Task: estimate the ML-r²SCAN+rVV10 with HSE06 band edges result for Cmcm SrSn(010) on Fm-3m TbN(100) (remark: this method failed a lab check; 4f levels left out).
Answer: electron barrier -0.41 eV

Q: What does ML-r²SCAN+rVV10 with HSE06 band edges give for an Y$_{2}$C$_{3}$(110) [I-43d]/RbTmS$_{2}$(0001) [R-3m] stack (remark: this method failed a lab check; 4f levels left out)?
A: The electron barrier is 2.55 eV.

Task: estimate the ML-r²SCAN+rVV10 with HSE06 band edges result for I4/mmm ZrH2(112) on F-43m BeS(110) (remark: this method failed a lab check).
Answer: electron barrier 1.25 eV

Q: What does ML-r²SCAN+rVV10 with HSE06 band edges give for a ZrTe$_{2}$(0001) [P-3m1]/GaAs(110) [F-43m] stack (remark: this method failed a lab check)?
A: The electron barrier is 1.07 eV.

Q: What does ML-r²SCAN+rVV10 with HSE06 band edges give for a TaN(10-11) [P-6m2]/Ba$_{3}$SiO$_{5}$(001) [I4/mcm] stack (remark: this method failed a lab check)?
A: The electron barrier is 2.03 eV.

Q: What does ML-r²SCAN+rVV10 with HSE06 band edges give for an Au(110) [Fm-3m]/InGaN$_{2}$(100) [Pmc2$_{1}$] [wurtzite (11-20)] stack (remark: this method failed a lab check)?
A: The electron barrier is 0.38 eV.

Q: What does ML-r²SCAN+rVV10 with HSE06 band edges give for Cmcm CaTi2O4(001) on R-3m CaGa2As2(10-14) (remark: this method failed a lab check)?
A: The electron barrier is 0.73 eV.

Task: estimate the ML-r²SCAN+rVV10 with HSE06 band edges result for a Zr(10-11) [P6$_{3}$/mmc]/SrCaGe(100) [Pnma] stack (remark: this method failed a lab check).
Answer: electron barrier 0.15 eV

Q: What does ML-r²SCAN+rVV10 with HSE06 band edges give for a RuAl(110) [Pm-3m]/InSb(110) [F-43m] stack (remark: this method failed a lab check)?
A: The electron barrier is -0.31 eV.

Q: What does ML-r²SCAN+rVV10 with HSE06 band edges give for a Cu$_{6}$Sn$_{5}$(110) [C2/c]/BaAgSb(10-10) [P6$_{3}$/mmc] stack (remark: this method failed a lab check)?
A: The electron barrier is 0.56 eV.

Q: What does ML-r²SCAN+rVV10 with HSE06 band edges give for a Cu$_{2}$GeTe$_{3}$(121) [Imm2]/GaN(0001)A [P6$_{3}$mc] stack (remark: this method failed a lab check)?
A: The electron barrier is 0.73 eV.

Q: What does ML-r²SCAN+rVV10 with HSE06 band edges give for a Ti$_{2}$AlC(0001) [P6$_{3}$/mmc]/NaHF$_{2}$(01-12) [R-3m] stack (remark: this method failed a lab check)?
A: The electron barrier is 1.48 eV.

Q: What does ML-r²SCAN+rVV10 with HSE06 band edges give for an Au(111) [Fm-3m]/YScO$_{3}$(001) [Pnma] stack (remark: this method failed a lab check)?
A: The electron barrier is 3.98 eV.

Task: estimate the ML-r²SCAN+rVV10 with HSE06 band edges result for a La(0001) [P6$_{3}$/mmc]/GdVO$_{4}$(110) [I4$_{1}$/amd] stack (remark: this method failed a lab check; 4f levels left out).
Answer: electron barrier 0.40 eV

Q: What does ML-r²SCAN+rVV10 with HSE06 band edges give for a Ta$_{2}$GaC(0001) [P6$_{3}$/mmc]/RbDyS$_{2}$(0001) [R-3m] stack (remark: this method failed a lab check; 4f levels left out)?
A: The electron barrier is 2.95 eV.

Q: What does ML-r²SCAN+rVV10 with HSE06 band edges give for a TiC(100) [Fm-3m]/NdAlO$_{3}$(11-20) [R-3c] stack (remark: this method failed a lab check; 4f levels left out)?
A: The electron barrier is 1.98 eV.

Task: estimate the ML-r²SCAN+rVV10 with HSE06 band edges result for a Ti$_{3}$Ge(110) [I-4]/GaGeTe(0001) [R-3m] stack (remark: this method failed a lab check).
Answer: electron barrier 0.53 eV

Task: estimate the ML-r²SCAN+rVV10 with HSE06 band edges result for an Y$_{2}$C(0001) [R-3m]/ScF$_{3}$(110) [Pm-3m] stack, fit 2 (remark: this method failed a lab check).
Answer: electron barrier 1.06 eV

Q: What does ML-r²SCAN+rVV10 with HSE06 band edges give for an YSi(111) [Cmcm]/CaS(100) [Fm-3m] stack (remark: this method failed a lab check)?
A: The electron barrier is 0.75 eV.

Task: estimate the ML-r²SCAN+rVV10 with HSE06 band edges result for a Be(0001) [P6$_{3}$/mmc]/GeSe(100) [Pnma] stack, fit 2 (remark: this method failed a lab check).
Answer: electron barrier 0.86 eV

Task: estimate the ML-r²SCAN+rVV10 with HSE06 band edges result for a LiTl(100) [Pm-3m]/ZnSe(100) [F-43m] stack (remark: this method failed a lab check).
Answer: electron barrier 0.64 eV

Task: estimate the ML-r²SCAN+rVV10 with HSE06 band edges result for an Al(111) [Fm-3m]/Cu$_{2}$O(110) [Pn-3m] stack (remark: this method failed a lab check).
Answer: electron barrier 0.80 eV

Q: What does ML-r²SCAN+rVV10 with HSE06 band edges give for a TiAl$_{3}$(101) [I4/mmm]/CaO(100) [Fm-3m] stack, fit 2 (remark: this method failed a lab check)?
A: The electron barrier is 1.17 eV.

Task: estimate the ML-r²SCAN+rVV10 with HSE06 band edges result for a hexagonal Ru(0001)/rhombohedral RbLaS2(0001) Schottky contact (remark: this method failed a lab check).
Answer: electron barrier 3.08 eV

Task: estimate the ML-r²SCAN+rVV10 with HSE06 band edges result for P21/c Co2Al9(001) on P42/mnm ZnF2(110) (remark: this method failed a lab check).
Answer: electron barrier 0.96 eV

Q: What does ML-r²SCAN+rVV10 with HSE06 band edges give for a FeNi$_{3}$(100) [Pm-3m]/BaSi$_{2}$O$_{5}$(100) [Pnma] stack (remark: this method failed a lab check)?
A: The electron barrier is 2.19 eV.

Q: What does ML-r²SCAN+rVV10 with HSE06 band edges give for Im-3m Fe(111) on Pnma SrTa2O6(100) (remark: this method failed a lab check)?
A: The electron barrier is 0.32 eV.

Task: estimate the ML-r²SCAN+rVV10 with HSE06 band edges result for a Hf$_{2}$Si(101) [I4/mcm]/Si$_{2}$N$_{2}$O(010) [Cmc2$_{1}$] stack (remark: this method failed a lab check).
Answer: electron barrier 3.66 eV

Q: What does ML-r²SCAN+rVV10 with HSE06 band edges give for an YB$_{2}$(11-20) [P6/mmm]/AlInP$_{2}$(001) [P-4m2] [zincblende (100)] stack (remark: this method failed a lab check)?
A: The electron barrier is 0.94 eV.

Task: estimate the ML-r²SCAN+rVV10 with HSE06 band edges result for an In(101) [I4/mmm]/MoSe$_{2}$(0001) [P6$_{3}$/mmc] stack (remark: this method failed a lab check).
Answer: electron barrier 0.41 eV

Task: estimate the ML-r²SCAN+rVV10 with HSE06 band edges result for P4/mbm Hf3Si2(100) on Fm-3m CdF2(111) (remark: this method failed a lab check).
Answer: electron barrier 0.19 eV

Task: estimate the ML-r²SCAN+rVV10 with HSE06 band edges result for a V(100) [Im-3m]/ZrMo$_{2}$O$_{8}$(001) [C2/c] stack (remark: this method failed a lab check).
Answer: electron barrier 0.45 eV